Rough figures, taken from calculations and perturbed at random

## monoclinic HfO2, Al on Hf's site next to Si on Hf's site
approximate HSE06 results
remark: the host may rearrange around Al_Hf–Si_Hf(+2); the host may rearrange around Al_Hf(+1)
reaction energy gain for Al_Hf(+1) + Si_Hf(+1) → Al_Hf–Si_Hf(+2): 0.4 eV

## β-Ga2O3, Mg occupying one Ga site with the C_O substitutional defect as its nearest neighbour
approximate HSE06 results
binding energy for C_O(-1) + Mg_Ga(-1) → C_O–Mg_Ga(-2): -0.93 eV

## α-Al2O3 (space group R-3c), Ca replacing an Al atom beside Ca replacing an Al atom
approximate HSE06 results
binding energy (attraction positive) for Ca_Al(0) + Ca_Al(0) → Ca_Al–Ca_Al(0): 0.8 eV

## 4H-SiC, nearest-neighbour configuration of a single O atom replacing C and a single H interstitial
approximate HSE06 results
pair binding energy for a Fermi level at the conduction band's bottom: 0.91 eV

## α-quartz SiO2 (space group P3221), F_O-Ge_Si complex
approximate HSE06 results
remark: the host may rearrange around F_O(0)
pair binding energy at total charge 0: 1.15 eV

## silicon, Se_Si substitution beside Pt replacing a Si atom
approximate HSE06 results
binding energy with the Fermi level at mid-gap: 1.19 eV

## c-BN, single C atom replacing B adjacent to the H_i defect
approximate HSE06 results
binding energy, neutral complex from neutral partners: 4.2 eV

## zinc-blende GaAs, As on Ga's site next to Cu on Ga's site
approximate HSE06 results
association energy for As_Ga(+1) + Cu_Ga(-1) → As_Ga–Cu_Ga(0): 1.21 eV

## monoclinic ZrO2, nearest-neighbor pair of a H atom at an interstitial site and Ta at a Zr site
approximate HSE06 results
energy gain upon Ta_Zr(+1) + H_i(+1) → Ta_Zr–H_i(+2): -0.17 eV

## wurtzite GaN (space group P63mc), complex of C at a Ga site and O replacing a N atom
approximate HSE06 results
binding energy (positive if they attract) (C_Ga(+1) + O_N(+1) + e⁻ → C_Ga–O_N(+1)): 1.64 eV

## InGaZnO4 (space group P2/m), N_O substitutional defect in the first coordination shell of substitutional Zn on the Ga site, an ordered alloy
approximate HSE06 results
binding energy of the neutral pair: 0.82 eV